At the ML-HSE06 level, Sr2CuO2Cl (R-3m) shows an electronic dielectric constant of 3.2. According to ML-HSE06, BeSi4O9 (Ccc2) has an electronic dielectric constant of 2.2. At the ML-r2SCAN level, Y9Ga5S21 (P6_3) shows an electronic dielectric constant of 6.6. At the ML-r2SCAN level, Hg3Pt(OH)6F2 (C2/m) shows a r2SCAN-calculated ε_inf of 4.0. At the ML-r2SCAN level, LaNa2AlS4 (I222) shows a r2SCAN-calculated ε_inf of 4.7. According to ML-r2SCAN+U and HSE06, SbMn2(PO4)2 (P-1) has an electronic dielectric constant of 3.1. At the ML-HSE06 level, BaFe2S4 (Cmc2_1) shows an electronic dielectric constant of 6.0. According to ML-r2SCAN, CuGaSnS3 (Cmcm) has an electronic dielectric constant of 10. At the ML-r2SCAN+U and HSE06 level, ZnNiPdF6 (P312) shows an electronic dielectric constant of 2.6. At the ML-r2SCAN level, Sr2As2O5 (P2_1/c) shows an electronic dielectric constant of 3.6. According to ML-HSE06, DySbTe3 (P-6m2) has an electronic dielectric constant of 14. According to ML-HSE06, CaBiSe2F (P4/nmm) has an electronic dielectric constant of 15.